# Properties predicted by machine learning for known or invented materials

We ran ML-r2SCAN with HSE06 band edges on substitutional Y on the Sr site in monoclinic Cd2SrTe2O7 (No. 5) (remark: further charges may be stable) and found that its (0/+1) defect level above the top of the valence band is 3.2 eV.
When monoclinic W2InTl2BaO10F (No. 11) is calculated with ML-HSE06, the estimated electronic band gap is 4.1 eV.
We ran ML-r2SCAN+rVV10 on Na2Y2Cd3 (I4/mmm) and found that its estimated electronic band gap is 0.0 eV.
When a (01-14)-oriented trigonal Zn3Au2 surface (No. 164) is calculated with ML-r2SCAN+rVV10, the WF is 4.6 eV.
We ran ML-r2SCAN+rVV10 on Ag(001) on Hf-ended HfB2(0001) (aluminium diboride structure) (remark: this method failed a lab check) and found that its work of separation W_sep is 3.3 J m-2.
We ran ML-r2SCAN with HSE06 band edges on ScIr2 deposited on Ga2AsP (110) (remark: this method failed a lab check) and found that its electron barrier height is 0.9 eV.
When substitutional Dy on the Hf site in orthorhombic Hf2N2S (No. 71) is calculated with ML-HSE06 (remark: further charges may be stable; 4f levels left out), the (-1/0) defect level above the top of the valence band is 0.0 eV.
We ran ML-r2SCAN on triclinic Al3Zn2Cu3 (No. 2) and found that its compression modulus is 116 GPa.
We ran ML-r2SCAN on monoclinic Fe4HfY3O12 (No. 6) and found that its shear elastic modulus is 79 GPa.
We ran ML-r2SCAN on SrB5O7F3 (Cmc21) and found that its CBM effective mass is 0.6 mₑ.
We ran ML-r2SCAN on Y in dilute solid solution in cubic ruthenium metal (Ru) (No. 229) and found that its solution enthalpy referenced to the pure solute element is 0.9 eV.
We ran ML-r2SCAN on tetragonal CoFeBa2Si2 (No. 99) and found that its shear elastic modulus is 18 GPa.